A fitted model's guesses:

Task: estimate the ML-r2SCAN+rVV10 with HSE06 band edges result for P21/c La2SiO5(010) on R-3m RbTmO2(0001) (remark: 4f levels left out).
Answer: valence band lineup (La2SiO5 measured from RbTmO2) -4.06 eV

Task: estimate the ML-r2SCAN+rVV10 result for bilayer VTe2Br2 (remark: this method failed a lab check).
Answer: separation energy per unit area 0.240 J/m²

Q: What does ML-r2SCANh give for Rb3LuSbRhO6 (Cmm2, orthorhombic)?
A: The predicted band-gap energy is 2.55 eV.

Task: estimate the ML-r2SCAN+rVV10 result for a-IGZO (In:Ga:Zn = 37:32:31) (remark: a learned potential made the glass).
Answer: E_form -1.79 eV/atom

Task: estimate the ML-DFT-HSE06 result for PtAg4TeSe3 (P3m1, trigonal).
Answer: predicted band-gap energy 0.00 eV

Task: estimate the ML-r2SCAN+rVV10 result for TaErS4 (Pmn21).
Answer: hole mass 0.98 mₑ

Task: estimate the ML-r2SCAN with HSE06 band edges result for TiAl3 deposited on GaAs(110) (remark: this method failed a lab check).
Answer: Schottky barrier Φn 0.47 eV

Task: estimate the ML-DFT-HSE06 result for O vacancy in Pb2Al2O5 (Pbam) (remark: further charges may be stable).
Answer: E(0/1−) - E_VBM 3.19 eV

Q: What does ML-r2SCAN+rVV10 with HSE06 band edges give for Rh(111) on SrHfO3(001) (orthorhombic perovskite structure)?
A: The Schottky barrier Φn is 2.48 eV.

Q: What does ML-DFT-r2SCAN give for a (100)-oriented surface of Mn5Pd6In (P2/m, monoclinic)?
A: The workfunction is 4.29 eV.

Q: What does ML-r2SCAN+U give for GeSeO4 (Cccm, orthorhombic)?
A: The electron effective mass m* is 0.58 mₑ.

Q: What does ML-DFT-r2SCAN give for a (110)-oriented surface of La3Ni4Fe16As (I4mm, tetragonal)?
A: The specific surface energy is 1.63 J/m².

Q: What does ML-DFT-r2SCAN give for a (100)-oriented surface of GeO2 (P42/mnm, tetragonal) (from the bulk band edges)?
A: The E_vac − E_VBM is 8.76 eV.

Q: What does ML-HSE06 + spin-orbit coupling give for the interface of Si0.34375Ge0.65625 with Al0.375Ga0.625As grown on Si0.25Ge0.75(001) (remark: this method failed a lab check)?
A: The valence band lineup (Si0.34375Ge0.65625 measured from Al0.375Ga0.625As) is 0.48 eV.

Q: What does ML-DFT-HSE06 give for a (100)-oriented surface of MgNiCr2O8 (C2/m, monoclinic) (from the bulk band edges)?
A: The E_vac − E_VBM is 9.57 eV.

Task: estimate the ML-DFT-r2SCAN result for KTa3TiO10 (I-42m, tetragonal) (remark: without LO-TO splitting).
Answer: ω_max(Γ) 945 cm^-1

Task: estimate the ML-DFT-r2SCAN result for Ba2Ti12Zn3Cu6Ru6 (Pmmn).
Answer: plasma frequency 2.30 eV

Q: What does ML-DFT-r2SCAN give for Gd2LuBa2Si3O11N (I-4, tetragonal)?
A: The enthalpy of formation is -3.28 eV/atom.

Q: What does ML-DFT-r2SCAN give for K2VCl4·H2O (Pnma)?
A: The ε∞ is 2.68.

Task: estimate the ML-r2SCAN+rVV10 result for a pair of Sb_Sc and Sc_Sb antisite defects in ScSb (Fm-3m, cubic) (charge: 0).
Answer: ΔE for site exchange of a nearby atom pair 6.88 eV

Q: What does ML-r2SCAN with hybrid band edges give for a-Ca0.7Al0.3O0.84N0.21 deposited on 4H-SiC (remark: a learned potential made the glass; this method failed a lab check)?
A: The conduction band lineup (Ca0.7Al0.3O0.84N0.21 measured from 4H-SiC) is -0.33 eV.

Q: What does ML-r2SCAN+rVV10 with HSE06 band edges give for Rb2O(100) (Fm-3m) on top of FeSe2(101) (Pnnm)?
A: The valence band lineup (Rb2O measured from FeSe2) is 0.27 eV.

Task: estimate the ML-r2SCAN+rVV10 with HSE06 band edges result for I4/mmm Ba2ZnN2(001) on P2/c NiWO4(120), fit 2.
Answer: valence band lineup (Ba2ZnN2 measured from NiWO4) 3.05 eV

Q: What does ML-DFT-r2SCAN give for a (105)-oriented surface of Ra4Hf3O10 (I4/mmm, tetragonal) (from the bulk band edges)?
A: The E_vac − E_VBM is 4.50 eV.